Machine-learning estimates, not calculations

surrogate r2SCAN+rVV10 run on orthorhombic ZrSi(111) grown on hcp Os(0001) finished: interfacial work of separation = 4.14 J/m^2
surrogate r2SCAN+rVV10 run on scheelite-type SrZnF4(001) grown on tetragonal CsAgO(110) finished: interfacial work of separation = 0.33 J/m^2
surrogate r2SCAN+rVV10 run on hexagonal Zr5Al3C(10-10) grown on hexagonal LaCu2(10-11) finished: interfacial work of separation = 2.47 J/m^2
surrogate r2SCAN+rVV10 run on cubic YMg(100) grown on bcc Ra(110) finished: interfacial work of separation = 0.95 J/m^2
surrogate r2SCAN+rVV10 run on rhombohedral CuRhO2(01-12) grown on half-Heusler LiAlSi(100) finished: interfacial work of separation = 2.71 J/m^2
surrogate r2SCAN+rVV10 run on hexagonal Mg(10-10) grown on wurtz-stannite Cu2HgSiSe4(110) (remark: this method failed a lab check: work of separation) finished: interfacial work of separation = 0.98 J/m^2
surrogate r2SCAN+rVV10 run on β-Ta2N(0001) grown on trigonal BaMg2P2(0001) (remark: this method failed a lab check: work of separation) finished: interfacial work of separation = 2.25 J/m^2
surrogate r2SCAN+rVV10 run on Pbcn W2C(010) on Pbca ZnSb(100) (remark: this method failed a lab check: work of separation) finished: interfacial work of separation = 2.37 J/m^2
surrogate r2SCAN+rVV10 run on Ba(110)/NbSi2(11−21) interface (remark: this method has passed no lab check, and failed one on pairs that react) finished: interfacial work of separation = 1.85 J/m^2
surrogate r2SCAN+rVV10 run on tetragonal MnPd(001) grown on tetragonal SrTiN2(001) (remark: this method failed a lab check: work of separation) finished: interfacial work of separation = 1.68 J/m^2
surrogate r2SCAN+rVV10 run on hexagonal ZnO(10-10) grown on cubic BP(110) finished: interfacial work of separation = 1.3 J/m^2
surrogate r2SCAN+rVV10 run on antifluorite Mg2Si(111) grown on orthorhombic PdS2(001) finished: interfacial work of separation = 0.66 J/m^2
surrogate r2SCAN+rVV10 run on Fm-3m Co2FeAl(110) on P63/mmc Hf(0001) finished: interfacial work of separation = 4.42 J/m^2
surrogate r2SCAN+rVV10 run on cubic BaZrO3(100) grown on cubic Ba2MgWO6(100) finished: interfacial work of separation = 2.7 J/m^2
surrogate r2SCAN+rVV10 run on L12 NbRh3(111) grown on orthorhombic Mo2C(010) finished: interfacial work of separation = 4.88 J/m^2
surrogate r2SCAN+rVV10 run on CsCl-type ThTe(110) grown on cubic YMg(100) finished: interfacial work of separation = 1.81 J/m^2